Machine-learning estimates, not calculations

the β-silicon nitride-type Si3N4 (0001)/Al (001) interface was studied in ML-predicted r2SCAN+rVV10 (remark: this method failed its lab check), where its W_sep equals 1.6 J/m^2. Within ML-predicted r2SCAN+rVV10, tetragonal Ti5Te4 (110)/tetragonal Mn2Au (001) is found to have a W_sep of 1.6 J/m^2. Within ML-predicted r2SCAN+rVV10, Pm-3m Ni3Si(110) on P-62m SrAs(10-10) (remark: this method failed a lab check: work of separation) is found to have a W_sep of 2.6 J/m^2. fcc Cu (111)/rhombohedral InF3 (11-20) was studied in ML-predicted r2SCAN+rVV10 (remark: this method failed a lab check: work of separation), where its W_sep equals 0.6 J/m^2.